Machine-learning estimates, not calculations

When the first-neighbour pair formed by the W-on-Hf substitution and a single Te atom replacing O in ferroelectric orthorhombic HfO2 is calculated with ML-HSE06 (remark: shallow levels aren't counted), the CBM-referenced depth of ε(+1/0) is 2.58 eV.

We ran ML-predicted HSE06 on the C_Ga-Cr_i pair in monoclinic Ga2O3 (remark: shallow levels aren't counted) and found that its E_C − ε(+3/+2) is 1.69 eV.

We ran ML-predicted HSE06 on a single Sn atom replacing W and the La-on-W substitution side by side in 2H-WSe2 (space group P63/mmc) (remark: shallow levels aren't counted) and found that its 0/-1 level below the conduction band minimum is 1.05 eV.

We ran surrogate HSE06 on the N_O-S_O complex in sinoite (Si2N2O) (remark: shallow levels aren't counted) and found that its transition level below conduction band (+2/+1) is 6.06 eV.

When the 1NN complex of an interstitial Mn atom with substitutional W on the Mo site in molybdenite (MoS2) (space group P63/mmc) is calculated with surrogate HSE06 (remark: shallow levels aren't counted), the depth of the +1/0 level below the CBM is 0.2 eV.

We ran ML-estimated HSE06 on lanthanum replacing a germanium atom next to the oxygen vacancy in rutile GeO2 (remark: shallow levels aren't counted) and found that its +2/+1 transition level relative to the CBM (downward) is 3.51 eV.

When the Mo_B-Sn_B pair in cubic BN is calculated with ML-estimated HSE06 (remark: shallow levels aren't counted), the charge transition level (0/-1) below the conduction band minimum is 0.64 eV.

We ran ML-predicted HSE06 on substitutional Hf on the W site adjacent to C occupying one S site in bulk 2H-WS2 (remark: shallow levels aren't counted) and found that its ε(0/-1) measured down from the conduction band edge is 1.22 eV.

When a complex of nitrogen substituting for aluminum and an extra, interstitial chlorine atom in wurtzite AlN is calculated with estimated HSE06 (remark: shallow levels aren't counted), the CBM-referenced depth of ε(+3/+2) is 5.39 eV.

We ran ML-estimated HSE06 on Fe occupying one Si site directly beside an extra O atom between lattice sites in alpha-quartz SiO2 (remark: shallow levels aren't counted) and found that its ε(+1/0) measured down from the conduction band edge is 6.81 eV.